Estimates, from a fitted model

Columns: ML-estimated electron affinity χ [electron-volts]; ML-estimated mean atomic volume [Å³]; ML-estimated band gap [electronvolts]; ML-estimated formation enthalpy [eV per atom]
Zn1.23Sn0.77N2 (P6_3mc) 4.20 12.73 1.53 -0.15
MgCl1.6Br0.4 2.17 23.2 7.04 -2.15
Te0.97S0.03O3 8.17 11.57 3.12 -1.03
Al4SrS7 2.97 22.2 4.10 -1.58
Ag2H12C3S3N6Cl2 2.84 12.58 3.94 -0.19
Ba0.4Zn1.6O 2.76 15.71 1.61 -1.40
Sc3AgF10 2.80 13.11 6.27 -3.77
Si0.75Ge0.25Se2 4.02 27.2 2.25 -0.51
OH6NPbCl3 2.60 14.00 4.11 -0.83
Ag4Zr3TeSe11 4.40 23.5 0.86 -0.80
SnN2I3CF5 4.01 24.0 2.67 -1.00
Li0.8Zn0.27Ge1.73B0.2N3 3.08 11.06 3.71 -0.52
Ga2MgSe2O2 3.44 18.50 3.05 -1.71
CdMnO7Ta2 3.05 12.21 3.05 -2.64
P2Sr3 2.21 30.5 1.38 -1.20
Zn0.76Mg0.24O 4.02 11.98 3.79 -2.11
SiCl5CI3Hf2 3.66 29.2 2.33 -1.29
ZnLi2SiS4 (Pc) 2.62 19.34 4.00 -1.22
InCoSe2 4.44 21.6 0.66 -0.45